{"compound": "Y₃Sb₅O₁₂", "space_group": "I2₁3", "system": "(110) facet", "method": "ML-r²SCAN", "ionization energy [eV]": 5.5}
{"compound": "MgZnIn₂Hg₂Te₆", "space_group": "P1̄", "system": "(013) facet", "method": "ML-r²SCAN", "ionization energy [eV]": 5.4}